# Output of a DFT surrogate for known or invented materials

Compound & Space group & Theory & Result \\
\hline
Cu₂MoPd₆ & No. 71 & ML-r2SCAN+rVV10 & largest atomic magnetic moment 0.51 μ_B \\
Cu2AuAlF6 & P2 & ML-DFT-r2SCAN & mean sound speed 1.89 km s⁻¹ \\